Machine-learning estimates, not calculations

Calculations on the rhodium(110)/tantalum trisulfide (10-2) interface with estimated r²SCAN+rVV10 yield a work of separation W_sep of 2.16 J/m^2.
Calculations on the copper(100)/indium(I) bromide (110) interface with estimated r²SCAN+rVV10 (remark: this method failed a lab check: work of separation) yield a work of separation W_sep of 0.93 J/m^2.
With estimated r²SCAN+rVV10, we obtain for the ruthenium dioxide (110)/rock-salt niobium nitride (100) interface a work of separation W_sep of 2.52 J/m^2.
With estimated r²SCAN+rVV10, we obtain for P63/mmc La(0001) on Cmc21 Ge2ON2(110) (remark: this method failed a lab check: work of separation) a work of separation W_sep of 3.16 J/m^2.
With estimated r²SCAN+rVV10, we obtain for a palladium(001)/FeB-type titanium monosilicide (110) stack (remark: this method has passed no lab check, and failed one on pairs that react) a work of separation W_sep of 4.12 J/m^2.
Calculations on Pa-3 RuSe2(100) on P4mm PbTiO3(210) with estimated r²SCAN+rVV10 yield a work of separation W_sep of 0.96 J/m^2.
Calculations on the monoclinic molybdenum dioxide (10-1)/trititanium aluminide (10-10) interface with estimated r²SCAN+rVV10 yield a work of separation W_sep of 4.81 J/m^2.
Calculations on the tantalum(100)/K2PtS2(001) interface with estimated r²SCAN+rVV10 (remark: this method failed a lab check: work of separation) yield a work of separation W_sep of 0.36 J/m^2.
With estimated r²SCAN+rVV10, we obtain for Fm-3m PmPo(100) on I4/m Nb4N5(001) a work of separation W_sep of 1.47 J/m^2.
With estimated r²SCAN+rVV10, we obtain for the Hf3Si2(111)/MnIr(112) interface a work of separation W_sep of 4.02 J/m^2.
With estimated r²SCAN+rVV10, we obtain for the silver(111)/lanthanum antimonide (100) interface a work of separation W_sep of 1.26 J/m^2.
With estimated r²SCAN+rVV10, we obtain for the barium zinc fluoride (010)/sodium selenide (111) interface a work of separation W_sep of 0.47 J/m^2.
Calculations on I4/mmm SrGa4(103) on P42/mnm TiO2(101) with estimated r²SCAN+rVV10 (remark: this method failed a lab check: work of separation) yield a work of separation W_sep of 0.96 J/m^2.
With estimated r²SCAN+rVV10, we obtain for Cmcm ZrSi2(010) on R-3m LiPb(11-20) a work of separation W_sep of 1.84 J/m^2.
With estimated r²SCAN+rVV10, we obtain for the copper(110)/indium(001) interface a work of separation W_sep of 2.25 J/m^2.
With estimated r²SCAN+rVV10, we obtain for the diplatinum silicide (112)/PdCoO2(01-12) interface a work of separation W_sep of 1.94 J/m^2.